Estimated by a model fitted to DFT

Calculations on a film of potassium (110) on bismuth oxychloride (001) with ML-r2SCAN+rVV10 (remark: this method failed a lab check: a work of adhesion's change between two substrates) yield a work of separation of 0.72 J/m².

Calculations on R3m NiS(02-21) on Pm-3n Mo3Si(110) with ML-r2SCAN+rVV10 yield a work of separation of 3.64 J/m².

With ML-r2SCAN+rVV10, we obtain for P4/mmm CuAu(001) on P63/mmc Ti3Al(0001) a work of separation of 3.75 J/m².

With ML-r2SCAN+rVV10, we obtain for a film of hexagonal yttrium diboride (10-11) on tetragonal hafnium dihydride (101) a work of separation of 2.27 J/m².

Calculations on I4/mcm Nb5Si3(100) on Pm-3m SmRh(100) with ML-r2SCAN+rVV10 yield a work of separation of 4.43 J/m².

Calculations on a film of orthorhombic Ti9Se2 (010) on cubic germanium (111) with ML-r2SCAN+rVV10 (remark: this method failed a lab check: work of separation) yield a work of separation of 1.81 J/m².

Calculations on C2/m TiO(20-1) on P4/nmm LaOCl(001) with ML-r2SCAN+rVV10 (remark: this method failed a lab check: work of separation) yield a work of separation of 0.61 J/m².

Calculations on a film of cubic titanium carbide (100) on rhombohedral Ge4As2Te7 (0001) with ML-r2SCAN+rVV10 (remark: this method failed a lab check: work of separation) yield a work of separation of 0.53 J/m².

Calculations on a film of cubic gallium arsenide (110) on orthorhombic bismuth indate (100) with ML-r2SCAN+rVV10 yield a work of separation of 1.31 J/m².

Calculations on Pm-3m LiTl(110) on I23 Bi12GeO20(100) with ML-r2SCAN+rVV10 (remark: this method failed a lab check: work of separation) yield a work of separation of 1.24 J/m².

Calculations on a film of orthorhombic Pd3Te2 (010) on orthorhombic titanium digermanide (111) with ML-r2SCAN+rVV10 yield a work of separation of 1.95 J/m².

Calculations on a film of cerium (111) on zirconium carbide (110) with ML-r2SCAN+rVV10 (remark: this method has passed no lab check, and failed one on pairs that react) yield a work of separation of 3.72 J/m².